Estimates for ideal, clean interfaces

Compound, Functional, Remark, W_sep [J m-2]
cubic TaN(100)/trigonal IrGe4(0001) interface, surrogate r2SCAN+rVV10, -, 2.1
Cmmm Nb5B6(010) on Pm-3m ThTe(110), surrogate r2SCAN+rVV10, -, 2.88
F-43m TmNiSb(100) on P212121 As2O5(100), surrogate r2SCAN+rVV10, -, 3.11
pyrochlore Bi2Ir2O7(111)/trigonal SrZn2P2(0001) interface, surrogate r2SCAN+rVV10, this method failed a lab check: work of separation, 1.5
L12 NbIr3(110)/ilmenite-type CaSnO3(10-14) interface, surrogate r2SCAN+rVV10, this method failed a lab check: work of separation, 2.42
cubic LaPd3(100)/hexagonal PtSn(10-10) interface, surrogate r2SCAN+rVV10, -, 2.82
Fm-3m HfN(100) on I222 Ag2BaSnS4(001), surrogate r2SCAN+rVV10, this method failed a lab check: work of separation, 1.59
bcc Cs(100)/cubic MgPd(110) interface, surrogate r2SCAN+rVV10, -, 0.68
Pmmn RuB2(001) on Pbcn AlTaO4(010), surrogate r2SCAN+rVV10, this method failed a lab check: work of separation, 1.58
orthorhombic SrCaSi(001)/monoclinic As2Te3(001) interface, surrogate r2SCAN+rVV10, -, 1.49
cubic PrB6(111)/L12 ThRh3(110) interface, surrogate r2SCAN+rVV10, -, 3.5
AgMg(110)/MoO2(100), surrogate r2SCAN+rVV10, "this method has passed no lab check, and failed one on pairs that react", 1.75
Pnma YScO3(001) on F-43m SiGe(110), surrogate r2SCAN+rVV10, -, 2.07
Im-3m Mo(100) on R-3m Bi2Te2Se(0001), surrogate r2SCAN+rVV10, this method failed a lab check: work of separation, 2.17
orthorhombic Cu2GeTe3(101)/monoclinic Pt6Si5(001) interface, surrogate r2SCAN+rVV10, -, 2.01
C49 ZrSi2(021)/tetragonal BaTiO3(110) interface, surrogate r2SCAN+rVV10, this method failed a lab check: work of separation, 1.31
cubic LuPd(110)/orthorhombic Ca2SnO4(101) interface, surrogate r2SCAN+rVV10, this method failed a lab check: work of separation, 2.11
P63/mmc Zn(10-10) on Im-3m Ra(100), surrogate r2SCAN+rVV10, -, 1.05
Au(111)/AlN(11−20), surrogate r2SCAN+rVV10, this method failed its lab check, 1.34
palmierite-type Sr3V2O8(0001)/hexagonal AlN(11-20) interface, surrogate r2SCAN+rVV10, -, 1.25
Ta(110)/B-terminated TiB2(0001), surrogate r2SCAN+rVV10, "this method has passed no lab check, and failed one on pairs that react", 7.42
Au(111)/α-silicon nitride-structured Si3N4(10−10), surrogate r2SCAN+rVV10, this method failed its lab check, 1.57
Na(110) on NiGe(210) (MnP structure), surrogate r2SCAN+rVV10, "this method has passed no lab check, and failed one on pairs that react", 1.45
orthorhombic IrGe(001)/hexagonal Ho(0001) interface, surrogate r2SCAN+rVV10, -, 3.95